Estimates, from a fitted model

Each compound, then its ML-estimated formation enthalpy [eV/atom]
Ni₁₃As₄: -0.30
Sn₃Sb₂O₈: -1.70
La₃EuS₆: -2.42
CdCeCu4: -0.19
TbNaF₄: -3.99
ordered Nb₀.₁₂₅Ta₀.₈₇₅: -0.03
GdHf: -0.10
Al₂₁Co₈: -0.42
phosphorus monoxide (PO) (#225): -1.41
ReNBr₄: -0.25
Gd0.96Nd0.04CoO2.968: -2.61
LaHfO₃F: -4.00
SmTiF₇: -3.88
ZnPF₇: -2.76
Y₅Al₂₄: -0.32
Ca₃Al: -0.20
Cs₂NaLuI₆: -1.70
ReMgO2.0776Ge0.8904: -1.69
silver arsenide (Ag₃As): 0.03
IrPd: 0.07
Co2NiO: -0.54
Cu₅Hf₃F₂₂ (#18): -2.90
Na₃EuNdIBr₇: -2.03
CSe: 0.64
CsCa₃SbO₆: -2.69
MgMn₂Co: -0.07
KLuGaSbO₅: -2.45
Cu2MnO3: -1.20
ordered Mg₀.₇₅Hg₀.₂₅Se: -1.14
La₈In₃: -0.39
CaTe2: -1.22
Mg₃H₃I₂F₁₃: -2.43